* F3MgRb [P6_3/mmc, no. 194], O-on-F substitution (OF): ML-r2SCAN with HSE06 band edges (remark: further charges may be stable) (+/0) donor level above the valence band 1.67 eV
* BS2 [P21/c], P on S's site: ML-DD-RSH-CAM (remark: further charges may be stable) (+/0) donor level above the valence band 0.90 eV
* trigonal CaMg2As2(10-11)/cubic BAs(111)B interface: ML-r2SCAN+rVV10 with HSE06 band edges valence band offset of CaMg2As2 with respect to BAs -0.73 eV
* Pt4W [I4/m, no. 87], (110) facet: ML-r2SCAN WF 5.03 eV
* S2Se6Y5 [P4_332, no. 212]: ML-HSE06 estimated band gap 0.04 eV
* amorphous Hf–Al–O–N (31.9 at.% Hf, 6.1 at.% Al, 40.3 at.% O and 21.7 at.% N): ML-r2SCAN with HSE06's shift (remark: a learned potential made the glass; this method failed a lab check) estimated E_g (Tauc) 3.62 eV
* CdHg2Mg2Te5 [C2, no. 5], temperature: 300: ML-r2SCAN isotopically pure average lattice thermal conductivity at 300 K (r2SCAN, BTE) 0.85 W m⁻¹ K⁻¹
* Sr6CaYSb5 [Cmmm]: ML-r2SCAN shear modulus G 19.8 GPa
* AuRh2Y4 [R-3m, no. 166], neutral vacant Y site (VY), μ_Y at the Y-rich limit: ML-r2SCAN defect formation enthalpy ΔH_f 2.11 eV
* amorphous TiAsSe (atomic ratio Ti:As:Se = 23:7:70): ML-r2SCAN+rVV10 (remark: a learned potential made the glass) volumetric mass density 4.35 g/cm^3
* amorphous Te15.3Bi8.3Si6.9Ge4.2O65.3: ML-r2SCAN (remark: a learned potential made the glass) low-frequency dielectric constant 16.2
* Hf2Zr2Si2GeC [Cmcm], neutral Ge vacancy, Ge-rich: ML-r2SCAN defect formation enthalpy ΔH_f 2.18 eV
* GaO6SbSr2 [C2/m, no. 12]: ML-HSE06 clamped-ion dielectric permittivity ε(∞) 3.77
* As4GeSe7 [P-3m1, no. 164]: ML-HSE06 estimated band gap 0.72 eV
* B4N11NaNd2Y2 [C2, no. 5]: ML-r2SCAN hole mass 1.66 m₀
* In0.3125Ga0.6875As0.75P0.25–GaAs0.5625P0.4375 heterointerface, pseudomorphic on GaAs(001): ML-HSE06+SOC (remark: this method failed a lab check) conduction band offset of GaAs0.5625P0.4375 with respect to In0.3125Ga0.6875As0.75P0.25 0.40 eV
* bilayer MnAsS4: ML-r2SCAN+rVV10 (remark: this method failed a lab check) work of adhesion (W_ad) 0.296 J/m^2
* CaCr2F12 [P-1, no. 2]: ML-r2SCAN+U estimated band gap 0.73 eV
* Sr3Er6Te4Se8 [I-42m], Sr migration by the vacancy mechanism, charge: 3, path: the easiest: ML-r2SCAN+rVV10 on a learned potential's paths E_m 1.36 eV
* FeLaO3 [Pnma, no. 62], neutral vacant O site (VO), μ_O at the O-rich limit: ML-r2SCAN+U defect formation enthalpy ΔH_f 4.94 eV
* amorphous Si–La–Mg–O–N (21.8 at.% Si, 11.9 at.% La, 7.4 at.% Mg, 38.9 at.% O and 20 at.% N): an ML model of a learned potential volumetric mass density 4.14 g/cm^3
* amorphous Si24.4Ta7.7O67.9: an ML model of a learned potential volumetric mass density 3.36 g/cm^3
* PbHf0.5Ge0.5O3–SrHfO3 heterointerface, pseudomorphic on PbHfO3(001): an ML model of a dielectric-dependent hybrid+SOC (remark: this method failed a lab check) conduction band offset of SrHfO3 with respect to PbHf0.5Ge0.5O3 1.94 eV
* AsFH4NaO3P [P2_1/c, no. 14]: ML-HSE06 clamped-ion dielectric permittivity ε(∞) 2.45